| Compound | Symmetry | Theory | Remark | Result |
|---|---|---|---|---|
| HfC/β-Ga$_{2}$O$_{3}$ (001) interface | - | ML-r²SCAN with HSE06 band edges | this method failed a lab check | E$_{c}$ − E$_{F}$ at the interface -0.13 eV |
| MgTaB$_{4}$ | Cmmm, #65 | ML-r²SCAN | - | predicted energy band gap 0.00 eV |